Estimates, from a fitted model

ML-estimated volume per atom [Å³]
Fe0.25Hg0.75Sb6Pb4S14 is 24.6
ZrZnF6 is 14.83
BiGa3 is 23.5
Al3F2LiO8Si2 is 9.74
LiAuSe2 is 20.9
Rb2AgScCl6 is 27.8
SbH3CLiOF9 is 11.99
CoHg2 [P4/mmm] is 18.98